Rough figures, taken from calculations and perturbed at random

The first-neighbour pair formed by the Al vacancy and the Si-on-Al substitution in corundum (Al2O3) was studied in approximate HSE06 (remark: Si_Al–v_Al(-4) may not be converged; Si_Al–v_Al can rearrange into a lower defect; v_Al can rearrange into a lower defect), where its binding energy of the pair in charge state -4 equals -0.17 eV.

Within approximate HSE06, Al on Hf's site next to Ti on Hf's site in HfZrO4 (Pc) (an ordered alloy) (remark: Al_Hf–Ti_Hf can rearrange into a lower defect) is found to have a Fermi-level-dependent binding energy at the conduction band's bottom of -0.08 eV.

The In_Hf substitutional defect and one Lu atom in place of a host Hf atom side by side in monoclinic HfO2 (P21/c) was studied in approximate HSE06 (remark: the host may rearrange around In_Hf–Lu_Hf(0); the host may rearrange around In_Hf(+1)), where its binding energy evaluated at the host's own trapped hole's level equals 0.97 eV.

N on C's site next to interstitial H in diamond (C) was studied in approximate HSE06, where its energy lowering upon pairing, N_C(0) + H_i(0) → N_C–H_i(0) equals 4.2 eV.

A complex of interstitial H and a N interstitial in 4H-SiC was studied in approximate HSE06 (remark: N_i can rearrange into a lower defect), where its binding energy for H_i(+1) + N_i(0) → H_i–N_i(+1) equals 2.32 eV.

The nearest-neighbour pair of Al occupying one Si site and Mg at a site normally held by Si in alpha-quartz SiO2 was studied in approximate HSE06 (remark: the host may rearrange around Al_Si–Mg_Si(0); the host may rearrange around Mg_Si(0)), where its E_B (neutral) equals 1.81 eV.

Nitrogen replacing an oxygen atom next to interstitial fluorine in cubic In2O3 was studied in approximate HSE06 (remark: N_O–F_i can rearrange into a lower defect; F_i can rearrange into a lower defect), where its complex binding energy for total charge -2 equals 0.02 eV.

A vacancy on the tin site beside a vacancy on the oxygen site in rutile SnO2 (P42/mnm) was studied in approximate HSE06 (remark: v_O–v_Sn can rearrange into a lower defect; v_Sn can rearrange into a lower defect), where its reaction energy gain for v_O(+2) + v_Sn(-3) → v_O–v_Sn(-1) equals 4.56 eV.

A complex of N occupying one S site and an empty Mo lattice site at nearest-neighbour separation in molybdenite (MoS2) (P63/mmc) was studied in approximate HSE06 (remark: N_S–v_Mo can rearrange into a lower defect), where its binding energy of the pair in charge state 0 equals 0.19 eV.

Within approximate HSE06, the Cl_O-Cu_Zn complex in wurtzite ZnO is found to have a binding energy (positive if they attract) (Fermi level at the valence band's top) of 0.06 eV.

Within approximate HSE06, an empty In lattice site with the Sn-on-In substitution as its nearest neighbour in In0.5Ga0.5As, with In and Ga in alternate (001) planes (the real alloy is mostly random) (remark: Sn_In–v_In can rearrange into a lower defect; v_In can rearrange into a lower defect) is found to have an equilibrium binding energy at mid-gap of 0.45 eV.

Within approximate HSE06, the N_i defect and substitutional Y on the Al site on neighbouring sites in wurtzite AlN is found to have a fixed-charge binding energy (q = -1) of 0.61 eV.

Within approximate HSE06, a complex of the O-on-N substitution and the S_N substitutional defect at nearest-neighbour separation in wurtzite GaN is found to have an energy gain upon O_N(+1) + S_N(+1) → O_N–S_N(+2) of -0.74 eV.

Within approximate HSE06, a vacant B site paired with an extra H atom between lattice sites at nearest-neighbour distance in c-BN is found to have a binding energy associated with v_B(0) + H_i(+1) → v_B–H_i(+1) of 3.85 eV.

A vacant silicon site next to a H_i interstitial in zircon, ZrSiO4 was studied in approximate HSE06 (remark: the host may rearrange around v_Si–H_i(0); v_Si(0) can rearrange into a lower defect; the host may rearrange around v_Si(0); v_Si can rearrange into a lower defect), where its binding energy with pair and constituents neutral equals 5.88 eV.

Within approximate HSE06, F on O's site next to Ge on La's site in A-type La2O3 is found to have a binding energy of the pair in charge state +2 of 0.37 eV.